Machine-learning estimates, not calculations

Q: What does surrogate r2SCAN+rVV10 give for a β-WP₂ (111)/fcc Al (111) junction?
A: The work per unit area to separate the interface into two free surfaces is 2.3 J/m2.